Estimates for ideal, clean interfaces

{"compound": "rhombohedral LiPb(10-11)/rhombohedral CrI3(0001) interface", "method": "surrogate r²SCAN+rVV10", "remark": "this method failed a lab check: work of separation", "separation work [J/m2]": 0.69}
{"compound": "hexagonal MoC(10-10)/orthorhombic LaRh(111) interface", "method": "surrogate r²SCAN+rVV10", "separation work [J/m2]": 3.43}
{"compound": "cubic NiAl(110)/orthorhombic ZrGe(001) interface", "method": "surrogate r²SCAN+rVV10", "separation work [J/m2]": 2.25}
{"compound": "orthorhombic PtGeSe(010)/cubic Mg3P2(100) interface", "method": "surrogate r²SCAN+rVV10", "separation work [J/m2]": 0.9}
{"compound": "Pm-3m VRh3(100) on Fm-3m LaBi(100)", "method": "surrogate r²SCAN+rVV10", "separation work [J/m2]": 2.43}
{"compound": "trigonal SiTe2(10-10)/orthorhombic Cu2SnTe3(101) interface", "method": "surrogate r²SCAN+rVV10", "separation work [J/m2]": 0.55}
{"compound": "Im-3m Mo(100) on I4/mmm SrO2(001)", "method": "surrogate r²SCAN+rVV10", "remark": "this method failed a lab check: work of separation", "separation work [J/m2]": 4.95}
{"compound": "cubic LaPb3(100)/cubic KF(100) interface", "method": "surrogate r²SCAN+rVV10", "remark": "this method failed a lab check: work of separation", "separation work [J/m2]": 0.42}
{"compound": "P63/mmc Ru(10-11) on Pnma GaO2H(100)", "method": "surrogate r²SCAN+rVV10", "remark": "this method failed a lab check: work of separation", "separation work [J/m2]": 0.98}
{"compound": "Fm-3m ScSb(100) on F-43m NiMnSb(111)", "method": "surrogate r²SCAN+rVV10", "separation work [J/m2]": 1.83}
{"compound": "cubic ScPt3(110)/cubic BaNbO3(100) interface", "method": "surrogate r²SCAN+rVV10", "separation work [J/m2]": 2.51}
{"compound": "hexagonal Ru(0001)/cubic HfRu(100) interface", "method": "surrogate r²SCAN+rVV10", "separation work [J/m2]": 5.16}
{"compound": "C2/m Ta2Te3(20-1) on Pm-3n Nb3Pt(100)", "method": "surrogate r²SCAN+rVV10", "separation work [J/m2]": 1.69}
{"compound": "cubic Cu(100)/tetragonal CdZnTe2(100) [zincblende (110)] interface", "method": "surrogate r²SCAN+rVV10", "remark": "this method failed a lab check: work of separation", "separation work [J/m2]": 1.29}
{"compound": "Au(001)/V2C(111) (ζ-Fe2N structure) interface", "method": "surrogate r²SCAN+rVV10", "remark": "this method has passed no lab check, and failed one on pairs that react", "ideal work of separation (W_sep) [J/m2]": 3.2}
{"compound": "cubic TmAu(110)/tetragonal Y2BiO2(101) interface", "method": "surrogate r²SCAN+rVV10", "separation work [J/m2]": 1.65}
{"compound": "rhombohedral LiCoO2(0001)/cubic PbTiO3(100) interface", "method": "surrogate r²SCAN+rVV10", "separation work [J/m2]": 1.58}
{"compound": "Fm-3m Au(110) on Fd-3m C(110)", "method": "surrogate r²SCAN+rVV10", "remark": "this method failed a lab check: work of separation", "separation work [J/m2]": 2.01}
{"compound": "hexagonal MgB2(10-11)/tetragonal NaMgAs(101) interface", "method": "surrogate r²SCAN+rVV10", "remark": "this method failed a lab check: work of separation", "separation work [J/m2]": 0.81}
{"compound": "hexagonal Tm(10-10)/cubic Cu3Au(111) interface", "method": "surrogate r²SCAN+rVV10", "separation work [J/m2]": 3.06}
{"compound": "monoclinic NbAs2(001)/orthorhombic Hf3AlN(001) interface", "method": "surrogate r²SCAN+rVV10", "separation work [J/m2]": 3.26}
{"compound": "cubic Nb(110)/cubic ZrRh3(110) interface", "method": "surrogate r²SCAN+rVV10", "separation work [J/m2]": 4.99}
{"compound": "cubic Ir3Ge7(110)/cubic GaN(110) interface", "method": "surrogate r²SCAN+rVV10", "remark": "this method failed a lab check: work of separation", "separation work [J/m2]": 1.96}
{"compound": "tetragonal FePt(001)/cubic Ca(110) interface", "method": "surrogate r²SCAN+rVV10", "separation work [J/m2]": 2.98}
{"compound": "cubic PdSb2(100)/cubic Sc3InN(110) interface", "method": "surrogate r²SCAN+rVV10", "separation work [J/m2]": 2.23}
{"compound": "orthorhombic RbO(001)/cubic BaZrO3(110) interface", "method": "surrogate r²SCAN+rVV10", "separation work [J/m2]": 0.34}
{"compound": "Zr(0001)/YTaO4(010) (M′-fergusonite structure) interface", "method": "surrogate r²SCAN+rVV10", "remark": "this method failed a lab check: a work of adhesion's change between two substrates", "ideal work of separation (W_sep) [J/m2]": 1.7}
{"compound": "hexagonal Zr5Al3C(0001)/rhombohedral Bi2Se3(0001) interface", "method": "surrogate r²SCAN+rVV10", "remark": "this method failed a lab check: work of separation", "separation work [J/m2]": 2.39}
{"compound": "hexagonal NbSi2(0001)/trigonal TiTe2(0001) interface", "method": "surrogate r²SCAN+rVV10", "separation work [J/m2]": 1.03}
{"compound": "P63/mmc Zr(10-10) on I4/mmm Ba4Sb2O(001)", "method": "surrogate r²SCAN+rVV10", "remark": "this method failed a lab check: work of separation", "separation work [J/m2]": 1.63}
{"compound": "Ni(111)/Ta2C(01−12) (anti-CdI2 structure) interface", "method": "surrogate r²SCAN+rVV10", "remark": "this method has passed no lab check, and failed one on pairs that react", "ideal work of separation (W_sep) [J/m2]": 4.18}
{"compound": "tetragonal NdOBr(001)/tetragonal ThOTe(001) interface", "method": "surrogate r²SCAN+rVV10", "separation work [J/m2]": 0.39}